ML-r²SCAN+rVV10 gives triclinic KNa<sub>7</sub>Ca<sub>8</sub>Sb<sub>8</sub>(001) surface [P1] an ionization potential of 2.9 eV. ML-r2SCAN meta-GGA predicts that orthorhombic Ca<sub>5</sub>Al<sub>2</sub>Rh<sub>6</sub>(130) surface [Pbam] has a specific surface energy of 1.2 J m-2. ML-r²SCAN+rVV10 gives tetragonal SrY<sub>2</sub>Te<sub>4</sub> [I-42d] a bulk modulus B of 48 GPa. ML-HSE06 hybrid DFT gives B on Na's site in C6H5K2NaO7 [P-1] (remark: further charges may be stable) a (+/0) CTL above the VBM of 4.0 eV. ML-r²SCAN+rVV10 predicts that orthorhombic Tl<sub>2</sub>Zn<sub>3</sub>S<sub>4</sub> [Ibam] has a Tr(κ<sub>L</sub>)/3 of the isotopically pure material at 300 K (BTE, r2SCAN functional) of 0.7 W m⁻¹ K⁻¹. ML-r²SCAN+rVV10 with HSE06 band edges predicts that Pmn21 Cu2ZnSiS4(110) on P63/mmc MoSe2(0001) has a valence band discontinuity ΔE<sub>v</sub> (positive if higher in Cu<sub>2</sub>ZnSiS<sub>4</sub>) of 0.0 eV. ML-RPBE predicts that orthorhombic TaCoSn(011) surface [Pnma] has a ΔE_CO* (RPBE) of -2.0 eV. ML-r2SCAN meta-GGA gives a-Si-Mg-O-N (cation ratio Si:Mg = 93:7, N/(N+O) = 0.23) (remark: a learned potential made the glass) an estimated E<sub>gap</sub> (incl. tail states) of 3.8 eV. ML-r²SCAN+rVV10 gives amorphous Hf<sub>0.7</sub>La<sub>0.21</sub>Zr<sub>0.09</sub>O<sub>1.65</sub>N<sub>0.16</sub> (remark: a learned potential made the glass) a formation energy per atom of -3.6 eV atom⁻¹. ML-r²SCAN+rVV10 gives cubic GaSi [Pm-3m] an estimated energy gap of 0.0 eV. ML-r²SCAN with HSE06 band edges gives YGa6 on BP(001) (remark: this method failed a lab check) an electron Schottky barrier of 0.9 eV. ML-r²SCAN+rVV10 predicts that the interface between Cu(001) and Mo-terminated Mo<sub>2</sub>B(001) (remark: this method failed a lab check) has a W<sub>sep</sub> of 4.1 J m-2. ML-r²SCAN+rVV10 predicts that Ba6V3In3P10 [Cmce] has a formation energy per atom of -1.0 eV atom⁻¹. ML-r2SCAN meta-GGA gives LaBi3Ge3Se9S3 [R3c] (temperature: 300) a Tr(κ<sub>L</sub>)/3 of the isotopically pure material at 300 K (BTE, r2SCAN functional) of 0.4 W m⁻¹ K⁻¹. ML-r2SCAN meta-GGA gives amorphous SiO<sub>2</sub>–Al<sub>2</sub>O<sub>3</sub>–Y<sub>2</sub>O<sub>3</sub> (63.9 mol% SiO<sub>2</sub>, 29.3 mol% Al<sub>2</sub>O<sub>3</sub>, 6.8 mol% Y<sub>2</sub>O<sub>3</sub>) (remark: a learned potential made the glass) a formation energy per atom of -3.1 eV atom⁻¹. an ML model of a dielectric-dependent hybrid + SOC gives β-AlGaO3/β-AlIn0.25Ga0.75O3 on β-Al0.5Ga1.5O3(001) (remark: this method failed a lab check) a conduction band discontinuity ΔE<sub>c</sub> (positive if higher in β-AlIn<sub>0.25</sub>Ga<sub>0.75</sub>O<sub>3</sub>) of -0.4 eV. ML-r2SCAN meta-GGA predicts that an isolated Si impurity in fcc rhodium metal has an impurity solution energy relative to its pure element of -1.6 eV. ML-r2SCAN meta-GGA predicts that orthorhombic Sr<sub>3</sub>HfO<sub>5</sub> [Pnma] (remark: without LO-TO splitting) has a highest phonon wavenumber at q = 0 (without LO–TO splitting) of 727 cm-1. ML-r²SCAN with HSE06 band edges gives PdGe in contact with CdZnTe<sub>2</sub>(110) (remark: this method failed a lab check) an electron Schottky barrier of 0.7 eV. ML-r²SCAN+rVV10 gives Ir2WO7 [P-1] an estimated energy gap of 0.0 eV. ML-r²SCAN+rVV10 gives amorphous Si83Hf17 oxide (remark: a learned potential made the glass) a formation energy per atom of -3.1 eV atom⁻¹. ML-r2SCAN meta-GGA predicts that a ScTi/a-ZrO<sub>2</sub> stack, with 4.5 interfacial O atoms per nm² (remark: a learned potential made the glass) has an unrelaxed W<sub>sep</sub> of 4.5 J m-2. ML-r2SCAN meta-GGA gives rhombohedral Mg<sub>8</sub>PdIn<sub>5</sub> [R-3] a Drude plasma frequency of 5.0 eV. ML-HSE06 hybrid DFT predicts that orthorhombic RbBi [Fddd] has an estimated energy gap of 0.6 eV.